Learned estimates of DFT results for possibly hypothetical materials (not calculations):

Formula, Symmetry, Functional, Remark, Result
CaBi2ZrO6, R3, ML-r2SCAN, -, maximum longitudinal piezoelectric stress coefficient 4.71 C/m2
triclinic Zr3P4H4O12F10, P-1, ML-r²SCAN+U and HSE06, -, frequency of the highest polar LO mode 3378 cm^-1
tetragonal V3B2 (201) on cubic GaAs (110), -, ML-r²SCAN+rVV10 with HSE06 band edges, this method failed a lab check, φ_Bp 0.85 eV
CsPuSiSe3, P21/m, ML-r²SCAN+rVV10, -, theoretical density 5.58 g/cc
tetragonal BeMgSn2As4, I-42m, ML-r2SCAN, -, ΣI_IR 1873 km/mol
orthorhombic Pr2InTe, Cmcm, ML-HSE06, 4f levels left out, predicted band-gap energy (incl. SOC) 0.00 eV
orthorhombic Ti6Mn3Al6H2O22, Ibca, ML-r2SCAN, -, elastic stiffness constant C66 82.9 GPa
MgPtBi, F-43m, ML-r2SCAN, -, elastic stiffness constant C12 71 GPa